Estimated by a model fitted to DFT

α-Al2O3, C occupying one O site as a nearest neighbour of the Ni-on-Al substitution | ML-estimated HSE06 (remark: shallow levels aren't counted) | distance of the -3/-4 level below the conduction band: 0.65 eV
Si-I, gallium atom occupying a silicon site paired with a N_i interstitial | ML-estimated HSE06 | binding energy with pair and constituents neutral: 1.43 eV
4H-SiC, In in interstitial configuration in the +3 charge state | estimated HSE06 | long-range migration barrier: 2.23 eV
ZrO2 (P42/nmc), migration of interstitial Ga, tetragonal, charge +3 | ML-HSE06 | diffusion barrier: 1.99 eV
Hf0.5Zr0.5O2 in hafnia's polar orthorhombic form, with Hf and Zr in alternate (001) planes, Mg on Zr's site next to interstitial Co | estimated HSE06 | binding energy at E_F = mid-gap: 1.35 eV
polar orthorhombic HfO2, one In atom in place of a host Hf atom with the Y_Hf substitutional defect as its nearest neighbour | ML-predicted HSE06 | binding energy (positive if they attract) (In_Hf(+1) + Y_Hf(+1) → In_Hf–Y_Hf(+2)): 0.66 eV
hexagonal La2O3, S on O's site next to Si on La's site | surrogate HSE06 (remark: shallow levels aren't counted) | transition level below conduction band (+5/+3): 3.67 eV
alpha-GaN, K occupying one Ga site immediately neighbouring an extra F atom between lattice sites | estimated HSE06 (remark: shallow levels aren't counted) | transition level above valence band (-2/-3): 2.21 eV